ML-r²SCAN gives TcW₇(113) surface [P4/mmm, #123] a specific surface energy of 3.6 J m⁻².
ML-r2SCAN+rVV10 gives the (211) surface of KAgSe2 [P4/mbm] a specific surface energy of 0.4 J m⁻².